{"formula": "Sc4Rh2PdNi", "sg": "R-3m", "xc": "ML-r2SCAN", "cell volume per atom [Å^3/atom]": 16.6}
{"formula": "NiSb15Si16Te48", "sg": "R3", "xc": "ML-r²SCAN+rVV10", "cell volume per atom [Å^3/atom]": 31.4}
{"formula": "AlIn7AsP11", "sg": "R32", "xc": "ML-r²SCAN+rVV10", "cell volume per atom [Å^3/atom]": 23.1}
{"formula": "SrLa2F8", "sg": "Cm", "xc": "ML-r2SCAN", "cell volume per atom [Å^3/atom]": 14.9}
{"formula": "CaLa14Y", "sg": "P4/mmm", "xc": "ML-r2SCAN", "cell volume per atom [Å^3/atom]": 38.0}
{"formula": "Ti2ZnCu3Ir", "sg": "P2_12_12", "xc": "ML-PBEsol", "cell volume per atom [Å^3/atom]": 13.3}
{"formula": "Ba6Cd2MnTiMo2O18", "sg": "Immm", "xc": "ML-r²SCAN+U", "cell volume per atom [Å^3/atom]": 13.9}
{"formula": "yttrium monocarbide (YC)", "sg": "I4/mmm", "xc": "ML-r2SCAN", "cell volume per atom [Å^3/atom]": 17.2}
{"formula": "Co8Pd", "sg": "I4/mmm", "xc": "ML-r2SCAN", "cell volume per atom [Å^3/atom]": 11.3}
{"formula": "InAsS4", "sg": "P2/m", "xc": "ML-r²SCAN+rVV10", "cell volume per atom [Å^3/atom]": 21.7}
{"formula": "Au3Al", "sg": "P4/mbm", "xc": "ML-r2SCAN", "cell volume per atom [Å^3/atom]": 17.0}
{"formula": "Cs4SnGe9Mo", "sg": "I4_1/acd", "xc": "ML-HSEsol", "cell volume per atom [Å^3/atom]": 33.6}